Surrogate-model predictions

At the ML-r2SCAN meta-GGA level, the Nb–vacancy pair moving on the C sublattice in SiC (F$\bar{4}$3m) (3C, +4 charge state) shows a migration barrier of 4.87 eV.
According to ML-estimated r2SCAN meta-GGA, N diffusing interstitially in GeO$_{2}$ (P3$_{1}$21) (α-quartz, +1 charge state) has a migration barrier of 1.45 eV.
At the ML-predicted HSE06 hybrid DFT level, Nb diffusing interstitially in BeO (P6$_{3}$mc) (wurtzite, +3 charge state) shows a migration barrier of 1.85 eV.
According to ML-predicted r2SCAN meta-GGA, Hf migration by the vacancy mechanism in ZrN (Fm-3m) (rock-salt, on Zr's site, paired with a vacancy of Zr) has a migration barrier of 4.38 eV.
According to ML-estimated r2SCAN meta-GGA, vanadium diffusing interstitially in GaAs (F$\bar{4}$3m) (zinc-blende, +1 charge state) has a migration barrier of 0.9 eV.
At the ML-predicted r2SCAN meta-GGA level, the Mn–vacancy pair moving on the Al sublattice in Al$_{2}$O$_{3}$ (R$\bar{3}$c) (corundum, -3 charge state) shows a migration barrier of 2.56 eV.
At the ML-HSE06 hybrid DFT level, Nb diffusing interstitially in InP (F$\bar{4}$3m) (zinc-blende, +3 charge state) shows a migration barrier of 1.58 eV.
According to ML-HSE06 hybrid DFT, the W–vacancy pair moving on the Sc sublattice in Sc$_{2}$O$_{3}$ (Ia$\bar{3}$) (bixbyite, neutral) has a migration barrier of 3.38 eV.